Machine-learning estimates for real and hypothetical materials (not simulated directly).

Calculations on the interface between Nb3Ga and Cd2SeTe(001) with ML-r2SCAN meta-GGA yield an interface energy of 0.4 J/m².